Machine-learning estimates, not calculations

{"formula": "wurtzite BeO", "sg": "P63mc", "case": "Ti(Be)–Zn(Be) pair", "xc": "ML-estimated HSE06", "remark": "shallow levels aren't counted", "transition level above valence band (-2/-4) [eV]": 9.47}